- AlP/Al₀.₆₂₅Ga₀.₃₇₅As₀.₅Sb₀.₅ heterojunction grown on InAs(110): ML-HSE06 + SOC (remark: this method failed a lab check) VBO (AlP − Al₀.₆₂₅Ga₀.₃₇₅As₀.₅Sb₀.₅) -0.66 eV
- Al₀.₈₇₅In₀.₁₂₅As/GaAs heterojunction grown on In₀.₁₂₅Al₀.₈₇₅As(001): ML-HSE06 + SOC (remark: this method failed a lab check) VBO (In₀.₁₂₅Al₀.₈₇₅As − GaAs) -0.53 eV
- Ga₀.₃₇₅In₀.₆₂₅Sb/Cd₀.₁₈₇₅Mg₀.₈₁₂₅Se₀.₇₅Te₀.₂₅ heterojunction grown on MgS₀.₃₁₂₅Te₀.₆₈₇₅(001): ML-HSE06 + SOC (remark: this method failed a lab check) VBO (In₀.₆₂₅Ga₀.₃₇₅Sb − Cd₀.₁₈₇₅Mg₀.₈₁₂₅Se₀.₇₅Te₀.₂₅) 1.83 eV
- Ga₀.₁₈₇₅In₀.₈₁₂₅As/In₀.₆₂₅Ga₀.₃₇₅As₀.₈₇₅Sb₀.₁₂₅ heterojunction grown on GaSb(001): ML-HSE06 + SOC (remark: this method failed a lab check) VBO (In₀.₈₁₂₅Ga₀.₁₈₇₅As − In₀.₆₂₅Ga₀.₃₇₅As₀.₈₇₅Sb₀.₁₂₅) -0.14 eV
- InAs/AlSb₀.₃₇₅As₀.₆₂₅ heterojunction grown on InP(001): ML-HSE06 + SOC (remark: this method failed a lab check) VBO (InAs − AlAs₀.₆₂₅Sb₀.₃₇₅) 0.21 eV
- Ga₀.₃₁₂₅In₀.₆₈₇₅Sb/InSb₀.₂₅As₀.₇₅ heterojunction grown on Al₀.₈₁₂₅Ga₀.₁₈₇₅P(001): ML-HSE06 + SOC (remark: this method failed a lab check) VBO (In₀.₆₈₇₅Ga₀.₃₁₂₅Sb − InAs₀.₇₅Sb₀.₂₅) 0.65 eV
- In₀.₄₃₇₅Ga₀.₅₆₂₅P₀.₅₆₂₅Sb₀.₄₃₇₅/MgTe₀.₀₆₂₅Se₀.₉₃₇₅ heterojunction grown on InP(001): ML-HSE06 + SOC (remark: this method failed a lab check) VBO (In₀.₄₃₇₅Ga₀.₅₆₂₅P₀.₅₆₂₅Sb₀.₄₃₇₅ − MgSe₀.₉₃₇₅Te₀.₀₆₂₅) 1.76 eV
- Si/Si0.125Ge0.84375Sn0.03125 on Al0.9375Ga0.0625P(110): ML-HSE06 + SOC (remark: this method failed a lab check) VBO (Si − Si₀.₁₂₅Ge₀.₈₄₃₇₅Sn₀.₀₃₁₂₅) -0.99 eV
- Al₀.₃₁₂₅In₀.₆₈₇₅As/In₀.₁₂₅Al₀.₄₃₇₅Ga₀.₄₃₇₅As heterojunction grown on InAs(001): ML-HSE06 + SOC (remark: this method failed a lab check) VBO (In₀.₆₈₇₅Al₀.₃₁₂₅As − In₀.₁₂₅Al₀.₄₃₇₅Ga₀.₄₃₇₅As) -0.15 eV
- Ge0.90625Sn0.09375/Si0.34375Ge0.65625 on GaAs(001): ML-HSE06 + SOC (remark: this method failed a lab check) VBO (Ge₀.₉₀₆₂₅Sn₀.₀₉₃₇₅ − Si₀.₃₄₃₇₅Ge₀.₆₅₆₂₅) 0.46 eV
- Ge₀.₃₇₅Si₀.₆₂₅/Ge₀.₅Si₀.₅ heterojunction grown on Ge(110): ML-HSE06 + SOC (remark: this method failed a lab check) VBO (Si₀.₆₂₅Ge₀.₃₇₅ − Si₀.₅Ge₀.₅) -0.06 eV
- Al₀.₄₃₇₅Ga₀.₅₆₂₅As₀.₃₁₂₅P₀.₆₈₇₅/AlP heterojunction grown on GaAs(001): ML-HSE06 + SOC (remark: this method failed a lab check) VBO (Al₀.₄₃₇₅Ga₀.₅₆₂₅As₀.₃₁₂₅P₀.₆₈₇₅ − AlP) 0.46 eV